Estimated by a model fitted to DFT

At the ML-estimated r²SCAN+rVV10 level, c-BN(110) deposited on tetragonal BiOF(001) shows a separation work of 1.25 J m⁻².
According to ML-estimated r²SCAN+rVV10, Cmcm ScGe(111) on Im-3m Mo(110) has a separation work of 3.82 J m⁻².
At the ML-estimated r²SCAN+rVV10 level, Y(0001) on Na2O(110) (antifluorite structure) (remark: this method failed a lab check: a work of adhesion's change between two substrates) shows an ideal work of separation (W_sep) of 1.54 J m⁻².
At the ML-estimated r²SCAN+rVV10 level, hexagonal Hf5Ge3(10-10) deposited on orthorhombic SrRuO3(010) shows a separation work of 4.92 J m⁻².
According to ML-estimated r²SCAN+rVV10, C40 TaGe2(10-10) deposited on trigonal HfTe2(0001) has a separation work of 1.03 J m⁻².
At the ML-estimated r²SCAN+rVV10 level, antiperovskite Ti3AlN(110) deposited on cubic BaMoO3(110) shows a separation work of 3.29 J m⁻².
At the ML-estimated r²SCAN+rVV10 level, I41/amd Mo2N(101) on Fd-3m Ti2C(100) shows a separation work of 4.28 J m⁻².
At the ML-estimated r²SCAN+rVV10 level, wurtz-stannite Cu2CdSiSe4(110) deposited on zircon-type NbBO4(100) shows a separation work of 0.46 J m⁻².
According to ML-estimated r²SCAN+rVV10, Ba(110) on LaAlO3(10−10) (rhombohedral perovskite structure) (remark: this method failed a lab check: a work of adhesion's change between two substrates) has an ideal work of separation (W_sep) of 0.93 J m⁻².
At the ML-estimated r²SCAN+rVV10 level, Sr(111) on MoSi2(001) (remark: this method has passed no lab check, and failed one on pairs that react) shows an ideal work of separation (W_sep) of 2.23 J m⁻².
According to ML-estimated r²SCAN+rVV10, R-3m BaNiF6(11-20) on R-3m Al4C3(0001) has a separation work of 1.83 J m⁻².
At the ML-estimated r²SCAN+rVV10 level, orthorhombic Ru2Si(100) deposited on hexagonal Re(0001) shows a separation work of 5.07 J m⁻².
According to ML-estimated r²SCAN+rVV10, cubic CoSi2(110) deposited on rhombohedral LaCuO3(01-12) has a separation work of 4.64 J m⁻².
At the ML-estimated r²SCAN+rVV10 level, L12 CuAu3(111) deposited on hexagonal MoS2(0001) (remark: this method failed a lab check: work of separation) shows a separation work of 0.6 J m⁻².
At the ML-estimated r²SCAN+rVV10 level, Sc(0001) on rutile-type GeO2(110) (remark: this method failed a lab check: a work of adhesion's change between two substrates) shows an ideal work of separation (W_sep) of 3.59 J m⁻².
At the ML-estimated r²SCAN+rVV10 level, cubic TiN(100) deposited on rhombohedral LiRhO2(0001) (remark: this method failed a lab check: work of separation) shows a separation work of 0.89 J m⁻².